Estimated by a model fitted to DFT

Formula & Space group & Case & Functional & Complex binding energy (> 0 is attractive) for ($\mathrm{Ti_{Ga}}$-$\mathrm{Ga_{i}}$)$^{•••}$ formed from $\mathrm{Ti_{Ga}}^{×}$ + $\mathrm{Ga_{i}}^{•••}$ [eV] \\
\hline
β-Ga2O3 & C2/m & Ti on Ga's site next to interstitial Ga & ML-predicted HSE06 & 0.41 \\